| Formula | Symmetry | Case | Functional | Result |
|---|---|---|---|---|
| H3Pb3I2ClF6 | P21/m | - | ML-r2SCAN shifted to the HSE06 gap | 589 nm birefringence 0.179 |
| Bi25BO40 | P23, No. 195 | - | ML-r2SCAN shifted to the HSE06 gap | RI at 589 nm 2.45 |
| Si0.53125Ge0.46875/AlP on GaAs(001) | - | - | ML-HSE06 + SOC | estimated Eg(Si0.53125Ge0.46875) 0.88 eV |
| Mg4Fe15Ag5Pd3Rh | P21/c | - | ML-r2SCAN | luminous transmittance of a 10 nm thick film 27.7 % |
| CaAs2O6 | Pnma | at 300 K | ML-r2SCAN | κ_lat (c axis) 7.6 W m-1 K-1 |
| MnDyTiO4 | Aem2, No. 39 | - | ML-r2SCAN+U shifted to the HSE06 gap | α_dir(589 nm) 2.4 per μm |
| Ti2Ga3Fe2RuRh8 | P4/mmm, No. 123 | - | ML-r2SCAN | ε2 at 1.5 eV excluding the intraband (Drude) term 31.3 |
| Sc2NiPd | P4/mmm, No. 123 | - | ML-r2SCAN | ε2 at 1 eV excluding the intraband (Drude) term 8.9 |
| Mg3Lu2Se6 | R3, No. 146 | absolute temperature 300 K | ML-r2SCAN+rVV10 | median group velocity of heat-carrying phonons 1.87 km s⁻¹ |
| Cs2BaP2O6 | R-3m, No. 166 | - | ML-r2SCAN+rVV10 shifted to the HSE06 gap | α_dir(589 nm) 0.0 per μm |
| YSc7B16 | P6/mmm, No. 191 | - | ML-r2SCAN | Debye characteristic temperature 1022 K |
| La4BiNTe | Cmcm, No. 63 | - | ML-r2SCAN | bulk modulus of elasticity 58 GPa |